Machine-learning estimates for known or invented materials (not simulated directly):

## ordered RbI₀.₇₅Br₀.₂₅ (space group Cmmm)
ML-HSE06 hybrid DFT results
predicted band-gap energy (incl. SOC): 4.57 eV